{"compound": "tetragonal BiGa₂Zr", "space_group": "#123", "method": "ML-r²SCAN", "reflectance (633 nm) [%]": 64.3}